compound	symmetry	functional	remark	result
Mg2Y/β-Ga2O3 (-201) interface	-	ML-DFT-r2SCAN	-	interface energy per unit area -5.9 J/m^2
potassium magnesium vanadium oxide KMg2VO7	Pmmm, no. 47	ML-DFT-HSE06	-	ion-clamped dielectric constant 2.7
Te/Si on Si0.5Ge0.5(001)	-	ML-HSE06 + spin-orbit coupling	this method failed a lab check	band offset VBM(first layer) − VBM(second layer) 1.2 eV
BaSi4S9	P-6c2	ML-DFT-r2SCAN	-	αV/3 at 300 K 10 ppm/K